Predictions of a model fitted to DFT for possibly hypothetical materials (not calculations)

[ML-r²SCAN] ZnPtCuLa2 (P4/nmm): incompressibility = 67 GPa
[ML-r²SCAN+rVV10] MgErRbCl6 (P312): incompressibility = 18.5 GPa
[ML-r²SCAN+rVV10] La2SbP (Cm): incompressibility = 64 GPa
[ML-r²SCAN] TlHgAuF5 (C2/c): incompressibility = 32.2 GPa
[ML-r²SCAN] Na3RhH4 (Cm): incompressibility = 27.0 GPa
[ML-r²SCAN] V4PdCuO12 (P-31m): incompressibility = 77 GPa
[ML-r²SCAN] AcGa3N4 (I-42m): incompressibility = 153 GPa
[ML-r²SCAN] Ca2NbN3 (P42/mnm): incompressibility = 93 GPa
[ML-r²SCAN] Au3RuP3 (P21/c): incompressibility = 133 GPa
[ML-r²SCAN] Zn2Nb5MgAs6N2 (P-6m2): incompressibility = 138 GPa
[ML-r²SCAN] ZnPbO2 (P-3m1): incompressibility = 32.7 GPa
[ML-r²SCAN] Sr2Mg6Ge3 (P-62m): incompressibility = 43.1 GPa